ML-r2SCAN meta-GGA predicts that the (110) surface of Sr2YAu2 in P4/mbm has a workfunction of 2.7 eV.
ML-r2SCAN meta-GGA predicts that the (100) face of Y4MgS3 in I4/mmm, no. 139 has a workfunction of 2.9 eV.
ML-r2SCAN meta-GGA predicts that the (112) surface of Mo4RuGe3 in I4/mcm has a workfunction of 4.3 eV.
ML-r2SCAN meta-GGA predicts that the (041) face of Li2Pd5Si in Cmcm, no. 63 has a workfunction of 4.1 eV.
ML-r2SCAN meta-GGA gives the (10-11) face of TaSi2N4 in P-6m2, no. 187 a workfunction of 4.8 eV.
ML-r2SCAN meta-GGA gives the (112) surface of PrMgGa3 in I-4m2 a workfunction of 4.0 eV.
ML-r2SCAN+rVV10 predicts that the (0001) face of RuSe6 in R-3, no. 148 has a workfunction of 5.1 eV.
ML-r2SCAN meta-GGA predicts that the (103) face of BaNi2P2 in I4/mmm, no. 139 has a workfunction of 3.5 eV.
ML-r2SCAN meta-GGA predicts that the (11-20) face of Ba4SrCa3Zn8 in R3m, no. 160 has a workfunction of 2.7 eV.
ML-r2SCAN meta-GGA gives the (111) face of Zr10Zn2CoSb4 in Cmcm, no. 63 a workfunction of 3.7 eV.
ML-r2SCAN meta-GGA predicts that the (001) surface of LaCo3Al3 in P4/nmm has a workfunction of 2.4 eV.
ML-r2SCAN meta-GGA gives the (20-21) face of HoHf2TiP4 in P-6m2, no. 187 a workfunction of 3.8 eV.
ML-r2SCAN meta-GGA predicts that the (01-12) face of La2PtZn6Si4 in R-3m, no. 166 has a workfunction of 3.7 eV.
ML-r2SCAN meta-GGA predicts that the (20-1) face of Cu7Te in P2_1/m, no. 11 has a workfunction of 4.5 eV.
ML-GGA-PBEsol predicts that the (10-10) surface of Hf2GaC in P63/mmc has a workfunction of 3.8 eV.
ML-r2SCAN meta-GGA gives the (110) face of Hf3Pt4 in Immm, no. 71 a workfunction of 4.2 eV.